{"compound": "monoclinic BaBi₃O₄SeI", "space_group": "C2/m", "method": "ML-DFT-HSE06", "predicted energy gap [eV]": 1.97}